Estimates, from a fitted model

Table. ML-estimated fundamental gap [eV].
Ga₀.₉₂Al₀.₀₈As: 1.51
SrZnS₀.₈Se₀.₂O: 3.09
Rb₁.₅₄Cu₀.₄₁Ti₇.₅₉O₁₆: 2.69
Ba₃Lu₁.₆Gd₀.₄O₅Cl₂: 4.99
Sr₃P₃N₇: 4.28
Sn₀.₅Ca₀.₅Se: 1.07
Ti2Cd3O5F4 (space group I4/mmm): 3.69
Sr₁.₇Y₀.₃FeSbO₆: 2.27
ErEuAgS3: 2.02
CCl0.06I3.94: 2.19
Al0.8In0.2Sb: 1.53
Nb₃Zn₉CrN₁₃: 2.36
CuCo₄GaSe₈: 0.27
Ru₂Sb₂IrO₉: 1.18
K2Sn(AsSe3)2: 1.50
CsSn0.92Te0.08Br3: 1.69